Estimated by a model fitted to DFT

L21 Co$_{2}$FeAl(111) on top of tetragonal Sr$_{4}$P$_{2}$O(110)
functional: estimated r2SCAN+rVV10
remark: this method failed a lab check: work of separation
separation work: 1.38 J m-2

fcc Pt(100) on top of cubic TaIr$_{3}$(110)
functional: estimated r2SCAN+rVV10
separation work: 6.08 J m-2

hexagonal Hf(0001) on top of hexagonal NdGa$_{2}$(0001)
functional: estimated r2SCAN+rVV10
separation work: 3.28 J m-2

cubic Laves phase ZrW$_{2}$(110) on top of monoclinic SrNb$_{2}$O$_{6}$(010)
functional: estimated r2SCAN+rVV10
remark: this method failed a lab check: work of separation
separation work: 2.48 J m-2